Estimates, from a fitted model

# ML-estimated bandgap [eV]
LuLiS2 = 3.7
BaZnSeO = 3.3
Yb2VS4 = 1.1
Lu0.7Tb0.3VO4 (No. 141) = 3.6
Ba3Te8As2 = 0.75
Cs2FeBr5 = 1.9
Pt3CaO4 = 0.36
Y1.98Eu0.02O2S (No. 164) = 4.8
NiMg3RbBr9 = 3.4
Li3InV2O8 = 3.1
MoYYb2N5 = 2.1
Mg3PN = 1.6
CoLiS2 = 0.9
Zn0.82Cd0.18S = 3.3
SbAsPt = 0.27
CsPPdS4 = 2.0
rubidium metatitanate (Rb2TiO3) = 4.3
Ga0.92Si0.08Se = 2.1
GaAs0.27P0.73 = 2.1
AgS3I = 2.1
SrY2S4 = 3.0
RbInTe2 = 1.9
K2Cu6H2Pd3S14 = 1.3
BiAg3S3 = 1.6
AgCdAsO3 = 2.7
PRuS0.96O0.04 = 1.2
Hg1.88Cd0.12H18C3I7N9 = 2.5
Zr0.85Hf0.15S2 = 1.7
I-42d CoKS2 = 1.1
CuKGeS3 (No. 63) = 2.1
CrCa2S5Ga = 2.0
Fe2PrKO5 = 1.9